Estimates, from a fitted model

ML-estimated band gap [eV]
Rb0.03K3.97GeO4 = 4.27
lithium potassium iodide Li0.96K0.04I = 5.97
Bi1.46Sb0.54Te2S = 0.28
potassium cesium palladium nitride K0.6Cs1.4PdN2 = 1.31
diholmium triselenide = 2.01
Na2ZnCl4 = 5.86
terbium cadmium phosphide TbCd3P3 = 1.00
BaCdO7V2 = 2.78
GdCuO2 = 3.58
AsBaCsO4 = 5.32
Nd4O4Se4Ti (C2/m) = 0.37
K0.9Rb0.1Mg2Nb3O10 = 3.70
ZnSi0.9Ge0.1As2 = 1.76
Cu1.9Ag0.1HgSnS4 = 0.93
MnO0.6S1.4 = 1.98
RuAsS0.3O0.7 = 1.28